# Properties predicted by machine learning for materials that may not exist (not simulated directly)

crystal & functional & remark & result \\
\hline
CaCN$_{2}$(01-12)/rhombohedral BaTiO$_{3}$(11-20) stack & ML-r²SCAN+rVV10 & this method failed a lab check & ideal work of separation 1.06 J m⁻² \\
Ga$_{0.9}$P$_{0.1}$O$_{1.6}$ in contact with GaN & ML-r²SCAN with hybrid band edges & a learned potential made the glass; this method failed a lab check & band offset CBM(Ga$_{0.9}$P$_{0.1}$O$_{1.6}$) − CBM(GaN) 0.86 eV \\